ML-r2SCAN, quasi-harmonic to first order predicts that CsCr3S3 [Fmmm] has a mean linear thermal expansion at 300 K by r2SCAN of 21 10⁻⁶/K.
ML-r2SCAN+rVV10, quasi-harmonic to first order gives Cs2TlSb [Fm-3m] a mean linear thermal expansion at 300 K by r2SCAN of 33 10⁻⁶/K.